# Machine-learning estimates for possibly hypothetical materials

## Eu<sub>3</sub>As<sub>13</sub>C<sub>2</sub> [Pbam]
ML-r2SCAN+rVV10 results
G: 20.5 GPa

## FeTa2Te6 [P4/mmm]
ML-DFT (LDA) results
G: 23.4 GPa

## ScAgPoO [P4/nmm]
ML-DFT-r2SCAN results
G: 27.5 GPa

## CaNb2BiPbO10 [P-1]
ML-r2SCAN+rVV10 results
G: 55 GPa

## Ti3Al [Pmmn]
ML-DFT-r2SCAN results
G: 66 GPa

## SrSi<sub>2</sub> [P6<sub>3</sub>/mmc]
ML-DFT-r2SCAN results
G: 33.8 GPa

## MgCr<sub>2</sub>Se<sub>4</sub> [Fd-3m]
ML-r2SCAN+rVV10 results
G: 28.2 GPa

## Zr<sub>6</sub>CN<sub>2</sub> [P-31m]
ML-DFT-r2SCAN results
G: 64 GPa

## Sr<sub>3</sub>Al<sub>2</sub>O<sub>5</sub>Cl<sub>2</sub> [P2<sub>1</sub>2<sub>1</sub>2<sub>1</sub>]
ML-DFT-r2SCAN results
G: 36.7 GPa

## Ba<sub>7</sub>TiN<sub>6</sub> [Pbcn]
ML-r2SCAN+rVV10 results
G: 21.4 GPa

## PmTe<sub>2</sub> [Pmmm]
ML-DFT-r2SCAN results
G: 27.5 GPa

## La4Pd3Sn4 [R3]
ML-r2SCAN+rVV10 results
G: 26.2 GPa